Surrogate-model predictions (not first-principles results):

At the ML-r2SCAN level, RbCu24U3Mo4Se32 (space group P-6m2) shows a mass per unit volume of 5.81 g/cm^3.
At the ML-r2SCAN level, tetragonal MoAl₆Sr₄O₁₆ (space group I-4) shows a mass per unit volume of 3.44 g/cm^3.
According to ML-r2SCAN, orthorhombic manganese monoselenide (MnSe) (space group Pnma) has a phonon free energy at 600 K of -186 meV/atom.
At the ML-r2SCAN level, rhombohedral Sr₆Ba₃As₂N₄ (space group R-3c) shows a phonon free energy at 50 K of 28.0 meV/atom.